Estimates, from a fitted model

For each compound: ML-estimated bandgap [electron volts]; ML-estimated formation energy [eV/atom]
Li₁.₁₇Rb₀.₈₃ZnSnS₄ 2.81 -1.08
K₂FeAs₂S₆ 1.55 -0.70
Ge₃Ir₂Se₃ 0.74 -0.55
EuHgAsSe₄ 1.58 -0.81
Ag4PbSn2Se5 0.77 -0.28
Cs₁.₇Rb₀.₃Cd₃Se₄ 2.50 -0.99
Ca2PrSbO6 3.99 -2.99
Sr2MoO5 3.51 -2.81